Estimates, from a fitted model

For each compound: ML-estimated bulk modulus B [GPa]; ML-estimated shear modulus [gigapascals]; ML-estimated Debye characteristic temperature [K]; ML-estimated thermal conductivity [W/(m K)]
Mg3Sb3N7 = 113, 73, 485, 10.9
CsEuFe4Ge4 = 56, 31.9, 250, 2.19
Ca4LiMo2N7 = 83, 44.7, 445, 4.37
Sr3As2 = 39.4, 20.4, 228, 1.51
Al(GaO)2 (Cmmm, no. 65) = 99, 58, 455, 17.2
CaCeO3 = 120, 60, 452, 4.51
Ge(Cr3Se4)2 = 61, 30.3, 253, 1.45
BaCe0.9Y0.1O2.925 = 107, 53, 369, 2.66
MnAgSb = 53, 20.6, 195, 1.66
Cr5GaS3Se6 = 64, 31.7, 281, 2.07
HfNbInC = 166, 91, 374, 24.9
Tb3AlC = 82, 59, 327, 2.78
SSnTe = 28.5, 14.7, 175, 1.60
Rb2MnC2O6 = 51, 23.8, 339, 1.83
Bi0.82N0.18 = 44.1, 18.0, 132, 4.91
antimony(V) fluoride (SbF5) = 14.2, 14.5, 234, 2.57
C0.97B0.03 = 322, 314, 1668, 533
NbGa = 166, 82, 394, 24.1
Cs9Y6HgBr28Cl = 14.8, 7.9, 133, 0.372
HBaBrO = 29.5, 12.7, 184, 1.64
Na0.96ZnAg0.04F3 = 69, 31.2, 413, 2.90
SrNaEuSi3O9 = 90, 42.8, 451, 3.33
Co3Ge = 192, 67, 391, 25.4
MoCo = 248, 90, 419, 34.5
PdBe12 = 127, 113, 913, 67
distorted perovskite HfCaS3 = 77, 40.3, 316, 1.74
In2CuS4 = 69, 23.6, 252, 1.97
P21/c AlCu2ReO6 = 120, 47.8, 396, 2.65
NbN0.3856Ag0.5784 (Fm-3m, no. 225) = 198, 83, 336, 17.2
P-6m2 MoZrC2 = 269, 171, 684, 27.4
SrYGe4N7 = 149, 79, 516, 4.39
ferrous hydride (FeH2) = 117, 71, 640, 21.1